Surrogate-model predictions (not simulated directly):

Zr2SiC3 (#160)
functional: ML-r2SCAN meta-GGA
shear modulus G: 129 GPa